Surrogate-model predictions

Compound & Method & Remark & W_sep [J/m2] \\
\hline
NiAl(110) coating on PtSi(011) & ML-predicted r2SCAN+rVV10 & this method has passed no lab check, and failed one on pairs that react & 2.4 \\
film of CoSn₂(100) on WS₂(0001) & ML-predicted r2SCAN+rVV10 & this method failed a lab check: work of separation & 0.4 \\
film of HfSi₂(001) on SrAg₅(101̄0) & ML-predicted r2SCAN+rVV10 & - & 1.9 \\
film of CdP₂(110) on hexagonal GaN(112̄0) & ML-predicted r2SCAN+rVV10 & - & 0.9 \\